a-SnGaSiOx (Sn:Ga:Si = 44:32:24) was studied in ML-r2SCAN with HSE06's shift (remark: a learned potential made the glass; this method failed a lab check), where its predicted optical band gap E_g from the Tauc plot equals 3.06 eV.